Estimates from a network trained on simulations for real and hypothetical materials

amorphous Ni41Co31P23B5 by ML-r²SCAN (remark: a learned potential made the glass) -> formation energy per atom -0.23 eV/atom
glassy cobalt-aluminum-tantalum-boron (72 at.% Co, 14 at.% Al, 5 at.% Ta and 9 at.% B) by ML-r²SCAN (remark: a learned potential made the glass) -> formation energy per atom -0.03 eV/atom